Estimated by a model fitted to DFT

[ML-estimated r²SCAN+rVV10] La(111) bonded to SrO(110) (remark: this method failed a lab check: a work of adhesion's change between two substrates): interfacial cleavage energy = 1.63 J/m2